| formula | symmetry | system | functional | remark | ionisation energy [eV] |
|---|---|---|---|---|---|
| europium indium phosphide (Eu3In2P4) | Pnnm | (0 1 0) surface, from the bulk band edges | ML-r2SCAN+rVV10 | - | 2.81 |
| TlHgAsSe3 (0 0 1) surface | Cmce | from the bulk band edges | ML-DFT-HSE06 | - | 5.23 |
| Mg2GeSiN4 | P21 | (001) surface, from the bulk band edges | ML-DFT-r2SCAN | - | 5.68 |
| C7H7NO5S (2 0 -1) surface | P-1 | from the bulk band edges | ML-r2SCAN+rVV10 | - | 6.43 |
| Ag2TeO3 (0 0 1) surface | C2/c | from the bulk band edges | ML-DFT-HSE06 | - | 5.96 |
| Y2SO6 (0 2 1) surface | C2/c | from the bulk band edges | ML-DFT-r2SCAN | - | 7.21 |
| sodium phosphide (Na3P) | P63/mmc | (20-21) surface, from the bulk band edges | ML-DFT-r2SCAN | - | 2.70 |
| chalcopyrite MgGeAs2 (1 1 0) surface | - | from the bulk band edges | ML-DFT-HSE06 | - | 5.32 |
| strontium gallium phosphide (Sr3GaP3) | Pnma | (0 0 1) surface, from the bulk band edges | ML-DFT-HSE06 | - | 2.70 |
| cesium barium protactinium oxide (CsBaPaO4) | I4mm | (1 0 1) surface, from the bulk band edges | ML-DFT-r2SCAN | - | 3.86 |
| MgP2 | C2/c | (001) surface, from the bulk band edges | ML-DFT-HSE06 | - | 4.78 |
| AlCl3 | R-3c | (0001) surface, from the bulk band edges | ML-DFT-HSE06 | - | 9.40 |
| cadmium hafnium oxide (CdHfO3) | R-3 | (10-14) surface, from the bulk band edges | ML-DFT-HSE06 | - | 8.02 |
| Sn2GeRuS4 (3 1 0) surface | Cmc21 | from the bulk band edges | ML-DFT-HSE06 | - | 5.36 |
| NiO | Fm-3m | (311) surface, from the bulk band edges | ML-DFT-HSE06 | - | 6.01 |
| CsNaPrNdSe4 | P21/c | (11-2) surface, from the bulk band edges | ML-r2SCAN+rVV10 | 4f levels left out | 4.89 |
| potassium copper oxide (K3CuO2) | P41212 | (1 0 0) surface, from the bulk band edges | ML-DFT-HSE06 | - | 2.67 |
| barium tin oxide (BaSnO3) | P21/c | (0 0 1) surface, from the bulk band edges | ML-DFT-HSE06 | - | 6.37 |
| potassium zinc aluminum fluoride (KZnAlF6) | C2/c | (0 1 1) surface, from the bulk band edges | ML-DFT-HSE06 | - | 9.66 |
| Sc2GaAlO6 | P21/c | (112) surface, from the bulk band edges | ML-DFT-r2SCAN | - | 7.43 |
| Hf2CdNi2As2F26 (0 0 1) surface | P-1 | from the bulk band edges | ML-r2SCAN+rVV10 | - | 9.91 |
| Sr2PN3 (1 1 0) surface | Cmc21 | from the bulk band edges | ML-DFT-HSE06 | - | 3.12 |
| pentaerythritol (C5H12O4) | - | (1 1 0) surface, from the bulk band edges | ML-DFT-HSE06 | - | 7.28 |
| calcium yttrium beryllium oxide (CaY2BeO5) | Pnma | (2 1 1) surface, from the bulk band edges | ML-r2SCAN+rVV10 | - | 5.77 |